1. RbSn2CN3H6Br6 (R3): ML-HSE06 hybrid DFT estimated VBM–CBM gap 3.08 eV
2. RaSrWO5 (Pnma), at 300 K: ML-r2SCAN meta-GGA κL (isotopically pure) 1.67 W m⁻¹ K⁻¹
3. Ta6Nb5Ir (Pmma), (012) surface: ML-RPBE RPBE-calculated nitrogen adsorption energy ΔE_N* -2.41 eV
4. amorphous Tl0.6Zn0.4O1.3 on a GaN substrate: ML-r2SCAN with hybrid band edges (remark: a learned potential made the glass; this method failed a lab check) conduction band offset (barrier for electrons) -0.41 eV
5. Ag2InGaTe4 (I-4): ML-r2SCAN and r2SCAN+rVV10 ε_inf 9.9
6. Hg0.6875Cd0.0625Mg0.25S0.6875Te0.3125/ZnSTe (Te fraction 0.5625) heterojunction on ZnTe(110): ML-HSE06 with spin–orbit coupling (remark: this method failed a lab check) conduction band offset Ec(ZnS0.4375Te0.5625) − Ec(Hg0.6875Cd0.0625Mg0.25S0.6875Te0.3125) 0.99 eV
7. potassium neodymium tetraphosphate (P2_1): ML-HSE06 hybrid DFT (remark: 4f levels left out) estimated VBM–CBM gap 7.50 eV
8. Ti4FeCo6Cu3Ni6 (P-62m): ML-r2SCAN meta-GGA E_f -0.20 eV per atom
9. AgIn3(SeO4)2(OH)6 (R-3m): ML-r2SCAN+U estimated VBM–CBM gap 2.61 eV
10. SiGe (Ge fraction 0.28125)/SiGe (Ge fraction 0.71875) heterojunction on Si0.75Sn0.25(001): ML-HSE06 with spin–orbit coupling (remark: this method failed a lab check) valence band offset Ev(Si0.71875Ge0.28125) − Ev(Si0.28125Ge0.71875) -0.21 eV
11. Hf3NbN4 (P-6): ML-r2SCAN meta-GGA mean linear CTE at 300 K 6.1 ppm/K
12. film of VRh3 on AlGaN2(10-10): ML-r2SCAN with HSE06 band edges (remark: this method failed a lab check) electron Schottky barrier 2.01 eV
13. Mo2O3(AsO4)2 (C2/c): ML-r2SCAN meta-GGA mh* 6.4 m0
14. fcc palladium, dilute-limit Fe incorporation: ML-r2SCAN meta-GGA heat of solution ΔH_sol from the pure element -0.81 eV
15. Ni2GeS4 (Pnma), Ge on Ni's site: ML-DD-RSH-CAM (remark: further charges may be stable) transition level ε(+/0) measured from the VBM 1.06 eV
16. Ti3NbO (Pm-3m): ML-r2SCAN meta-GGA shear elastic modulus 77 GPa
17. β-Al1.25In0.5Ga0.25O3/β-(Al0.375Ga0.625)2O3 heterojunction on β-AlGaO3(010): an ML model of a dielectric-dependent hybrid with spin–orbit coupling (remark: this method failed a lab check) conduction band offset Ec(β-Al0.75Ga1.25O3) − Ec(β-Al1.25In0.5Ga0.25O3) 0.51 eV
18. GaP/In0.125Al0.625Ga0.25N on GaN(10−10): ML-HSE06 with spin–orbit coupling (remark: this method failed a lab check) conduction band offset Ec(In0.125Al0.625Ga0.25N) − Ec(GaP) 0.23 eV
19. interface between Au(111) and TiC(001): ML-r2SCAN+rVV10 (remark: this method failed a lab check) work of separation (WoS) 1.84 J m⁻²
20. a-Ge–Te–Se (50 at.% Ge, 12 at.% Te and 38 at.% Se): ML-r2SCAN with HSE06's shift (remark: a learned potential made the glass; this method failed a lab check) estimated optical band gap (Tauc) 0.65 eV
21. InAlSb (In fraction 0.6875)/CdMgTe (Cd fraction 0.125) heterojunction on CdTe(001): ML-HSE06 with spin–orbit coupling (remark: this method failed a lab check) conduction band offset Ec(Cd0.125Mg0.875Te) − Ec(In0.6875Al0.3125Sb) 0.83 eV
22. InAs/In0.25Al0.75As0.5625Sb0.4375 heterojunction on GaSb(110): ML-HSE06 with spin–orbit coupling (remark: this method failed a lab check) valence band offset Ev(InAs) − Ev(In0.25Al0.75As0.5625Sb0.4375) -0.09 eV
23. Sr2InTaO6 (C2/m), Ta vacancy, in the growth that favours it most: ML-r2SCAN with HSE06 band edges (remark: further charges may be stable) formation energy (EF = Eg/2) 4.08 eV
24. VO2(IO3) (P2), at 300 K: ML-r2SCAN+U κL (isotopically pure) 2.77 W m⁻¹ K⁻¹
25. Pt3Co in contact with amorphous HfO2: ML-r2SCAN meta-GGA (remark: a learned potential made the glass) work of separation W_sep without relaxation 1.67 J m⁻²
26. MgSn3Se4S2Br2 (P-3m1): ML-r2SCAN+rVV10 bulk modulus K 30.0 GPa
27. BL Sn2Te5: ML-r2SCAN+rVV10 (remark: this method failed a lab check) interlayer separation energy 0.353 J m⁻²
28. SrRhF5 (C2/c): ML-r2SCAN+U and HSE06 total (electronic + ionic) dielectric constant 5.25
29. K3Li4AgI5Cl3 (P2_1/c): ML-r2SCAN+rVV10 mh* 2.55 m0
30. Li2Ir2Pd2AuF13 (P-1): ML-r2SCAN meta-GGA electron effective mass 9.9 m0
31. Hf2TaC2Te (P-3m1): ML-r2SCAN meta-GGA E_f -0.79 eV per atom
32. KBa8Nb2SnO17 (I4/mmm): ML-r2SCAN meta-GGA estimated VBM–CBM gap 0.00 eV